ML-r2SCAN+rVV10 with HSE06 band edges predicts that Pt(111)/CaO(001) (rock salt structure) has an n-SBH of 3.37 eV. ML-r2SCAN+rVV10 predicts that TiB(101) on a Sc₂C(0001) substrate, coincidence cell 2 (remark: this method failed a lab check) has a work of separation W_sep of 3.25 J/m2. ML-r2SCAN+rVV10 with HSE06 band edges gives a film of Sc₄C₃(100) on AgAlO₂(112̄0) a barrier height for holes going from the film to the substrate of 2.54 eV. ML-r2SCAN+rVV10 gives melt-quenched amorphous Ge₀.₃₉Se₀.₃₁Te₀.₂₁Sn₀.₀₉ (remark: a learned potential made the glass) a Young's modulus of 29.1 GPa. ML-r2SCAN meta-GGA predicts that an amorphous SiO₂/HfO₂ gate stack with 75% Te–25% Ti oxide dipole layer (remark: a learned potential made the glass; this method failed a lab check; the HfO2 is largely crystalline) has a ΔVth of -0.784 V. ML-r2SCAN meta-GGA predicts that amorphous Si62Nb38 oxynitride with 44% N (remark: a learned potential made the glass) has a DC dielectric constant of 12.0. ML-r2SCAN meta-GGA predicts that a (061)-oriented surface of Hf₂Zn₂Ga (Cmmm) has a work function φ of 4.25 eV. ML-r2SCAN with HSE06 band edges gives a vacant oxygen site (Va(O)) in Sr₂MgUO₆ (P2₁/c) (in the growth environment that most promotes this defect) (remark: further charges may be stable) a formation energy (EF = Eg/2) of 0.55 eV.